Machine-learning estimates, not calculations

LaMg2(111) [Fd-3m]/Ge(111) [Fd-3m]
functional: estimated r2SCAN+rVV10
remark: this method failed a lab check: work of separation
work of separation: 2.4 J/m²

Sr(001)/YF3(010)
functional: estimated r2SCAN+rVV10
remark: this method failed a lab check: a work of adhesion's change between two substrates
work of separation: 0.5 J/m²

Ta2AlC(0001) [P63/mmc]/TaSi2(0001) [P6422]
functional: estimated r2SCAN+rVV10
work of separation: 5.3 J/m²

Zn2V2O7(111) [C2/m]/MoO3(100) [Pnma]
functional: estimated r2SCAN+rVV10
work of separation: 0.3 J/m²